Predictions of a model fitted to DFT for known or invented materials.

ML-r²SCAN predicts that Ti3SnO8 (space group No. 65) (remark: without LO-TO splitting) has a highest zone-center phonon frequency of 801 cm⁻¹.
ML-r2SCAN+U gives CsGdMo2O8 (space group No. 13) a predicted band gap of 3.88 eV.
ML-r2SCAN with HSE06 band edges gives diamond(110) with a LaPt5 overlayer (remark: this method failed a lab check) an electron barrier of 4.08 eV.
ML-r²SCAN gives Ga2Cu3PdPt5 (space group No. 1) a formation energy of -0.37 eV per atom.
ML-r²SCAN predicts that a neutral vacant P site in Ag4Bi4P13 (space group No. 216) (P-rich conditions) has a formation energy of 0.61 eV.
ML-r²SCAN predicts that RbLuCdF6 (space group No. 11) (temp. 300 K) has an isotopically pure lattice thermal conductivity of 1.52 W/(m K).
ML-r²SCAN predicts that amorphous Co0.6Fe0.09B0.31 alloy (remark: a learned potential made the glass) has a formation energy of -0.02 eV/atom.
ML-r²SCAN gives a neutral vacant Y site in Y2GeTe7 (space group No. 35) (Y-rich conditions) a formation energy of 5.72 eV.
ML-r²SCAN gives the GaSnNbO6(101) surface (space group No. 82) (from the bulk band edges) an ionization potential of 7.61 eV.
ML-r²SCAN predicts that Y4Ti3SnO14 (space group No. 166) has a static dielectric constant of 70.
ML-r2SCAN+rVV10 with HSE06 band edges gives fcc Cu(111) deposited on orthorhombic Cu2CdGeS4(110) (remark: this method failed a lab check) an electron barrier of 0.64 eV.
ML-r²SCAN gives amorphous Ta0.69Y0.06Co0.05B0.2 alloy (remark: a learned potential made the glass; the modulus is about 15% above a fully relaxed glass's) a Young's modulus of 160 GPa.
ML-r²SCAN predicts that the largely disordered CrBa–HfO2 interface (remark: a learned potential made the glass) has a unrelaxed work of separation of 2.77 J/m².
ML-r²SCAN predicts that Rb2La2TiV3O12 (space group No. 155) has a bulk modulus of 166 GPa.
ML-r²SCAN predicts that the CdLu–HfO2 interface (remark: a learned potential made the glass; this method failed a lab check) has an effective work function of 3.31 eV.
ML-r2SCAN+rVV10 gives a-In0.15As0.26Te0.43Se0.16 (remark: a learned potential made the glass) a Young's modulus of 22.0 GPa.
ML-r2SCAN with hybrid band edges gives a film of Si0.6B0.4O1.54N0.17 on 4H-SiC (remark: a learned potential made the glass; this method failed a lab check) an electron barrier of 3.33 eV.
an ML model of a dielectric-dependent hybrid + SOC gives a LaAl0.5Sc0.5O3/KTaO3 heterostructure (substrate: La0.5Y0.5ScO3(001)) (remark: this method failed a lab check) a hole barrier from the first layer into the second of 0.01 eV.
ML-r²SCAN gives KTiTaO5 (space group Pnma) a mean electron effective mass of 1.95 electron masses.
ML-r²SCAN gives Rb2CO3 (space group Pnma) a shear modulus of 12.1 GPa.
ML-r2SCAN with HSE06 band edges gives β-Ga2O3(100) with a HfAl3 overlayer (remark: this method failed a lab check) an electron barrier of 0.00 eV.
ML-r2SCAN+rVV10 predicts that CsBiSnS3 (space group No. 150) has a mean electron effective mass of 0.45 electron masses.
ML-r²SCAN predicts that magnesium in tungsten at 700 K has a free energy of segregation to grain boundaries of -0.75 eV.
ML-r2SCAN with HSE06's shift gives a-Ge0.07As0.29S0.64 (remark: a learned potential made the glass; this method failed a lab check) a predicted Tauc gap of 2.26 eV.
ML-r2SCAN+rVV10 gives the CuAu(101)/CrB-structured VB(111) interface (remark: this method failed a lab check) a work of separation of 3.16 J/m².
ML-r2SCAN+rVV10 predicts that lithium gallium diselenide (LiGaSe2) (space group No. 115) has a mean lattice thermal conductivity with one isotope of each element at 300 K by the Boltzmann equation in r2SCAN of 17.6 W/(m K).
ML-r²SCAN gives the GdRh2In2(001) surface (space group No. 11) a work function of 3.92 eV.
ML-r²SCAN predicts that aluminum in tungsten at 550 K has a free energy of segregation to grain boundaries of -0.56 eV.
ML-HSE06 + SOC gives an In0.5625Al0.4375P/In0.8125Ga0.1875As0.75P0.25 heterostructure (substrate: In0.375Al0.625As(001)) (remark: this method failed a lab check) an electron barrier from the first layer into the second of -0.71 eV.
an ML model of a learned potential gives a-Si0.52Te0.26Se0.22 a density of 3.65 g/cm³.
ML-r2SCAN and r2SCAN+rVV10 gives Ni3As2Se2O13 (space group Pba2) a static dielectric constant of 7.8.
ML-r2SCAN with HSE06 band edges predicts that In on Ti's site in Ti3Al4Fe2O15 (space group C2/c) (in the growth that favours it most) (remark: further charges may be stable) has a formation energy with Fermi level in mid gap of 1.18 eV.